Rough figures, taken from calculations and perturbed at random

approximate hybrid DFT (HSE06) run on c-BN, Be-vacancy pair (Be_B–v_B) (remark: Be_B–v_B can rearrange into a lower defect) finished: binding energy for (Be_B–v_B)¹⁻ from Be_B¹⁻ + v_B⁰ (isolated defects minus complex) = 0.13 eV
approximate hybrid DFT (HSE06) run on α-quartz SiO2 (space group P3221), C on Si's site next to S on O's site (remark: C_Si–S_O(-2) can rearrange into a lower defect; some electrons of C_Si–S_O(-2) may be the host's own; C_Si–S_O can rearrange into a lower defect; the host may rearrange around C_Si–S_O(-2)) finished: ε(1−/2−) − Ev = 7.63 eV
approximate hybrid DFT (HSE06) run on wurtzite AlN, Ge-N pair (Ge_Al–N_i) finished: ε(0/2−) − Ev = 4.11 eV
approximate hybrid DFT (HSE06) run on HfZrO4 (space group Pc), Ga-Ta pair (Ga_Hf–Ta_Hf), ordered alloy finished: binding energy for (Ga_Hf–Ta_Hf)⁰ from Ga_Hf¹⁻ + Ta_Hf¹⁺ (isolated defects minus complex) = 0.47 eV